# A fitted model's guesses for possibly hypothetical materials

[ML-DFT (r2SCAN)] Ga3Co8Ge2 (P4/mbm, tetragonal): formation enthalpy = -0.04 eV/atom
[ML-r2SCAN+rVV10 with HSE06 band edges] bismuth(01-12)/molybdenum diselenide monolayer junction (remark: this method failed a lab check): Schottky barrier Φ_n = 0.55 eV
[ML-r2SCAN with HSE06's shift] amorphous Al5Sb6Sn89 (remark: a learned potential made the glass; this method failed a lab check): predicted optical gap E_opt from Tauc extrapolation = 0.44 eV
[ML-r2SCAN+U] Fe2ZrO4 (P2_1, monoclinic): predicted VBM–CBM gap = 2.25 eV